# Neural-network predictions for real and hypothetical materials (not simulated directly)

AgLa<sub>2</sub>KS<sub>4</sub> in Cmcm, #63 by ML-r²SCAN => bulk modulus 46.3 GPa
film of antimony(0001) on potassium chloride (110) (rock salt type) by ML-r2SCAN+rVV10 with HSE06 band edges => electron barrier 3.51 eV
neodymium vanadate in I4<sub>1</sub>/amd, #141 by ML-DD-r2SCANH (remark: 4f levels left out) => predicted band gap 5.69 eV
Hf2Co2Ir2TcAl in P1 by ML-r²SCAN => bulk modulus 214 GPa
ordered Zn<sub>0.25</sub>Hg<sub>0.75</sub>Se in P6<sub>3</sub>mc, #186 by ML-r2SCAN+rVV10 => shear modulus 15.6 GPa
amorphous SiO<sub>2</sub>/HfO<sub>2</sub> with a mixed-oxide dipole layer (50% Mg, 50% Sm) by ML-r²SCAN (remark: a learned potential made the glass; this method failed a lab check; the HfO2 is largely crystalline) => threshold shift -0.430 V
Ta<sub>4</sub>Ba<sub>5</sub>O<sub>14</sub> in C2/m, #12 by ML-r²SCAN => phonon-limited resistivity at 300 K 36.8 μΩ cm
Al<sub>4</sub>CdAs<sub>4</sub>Se in R3m, #160, antisite selenium on the arsenic sublattice (Se<sub>As</sub>) by ML-r2SCAN with HSE06 band edges (remark: further charges may be stable) => transition level above valence band (+1/0) 2.23 eV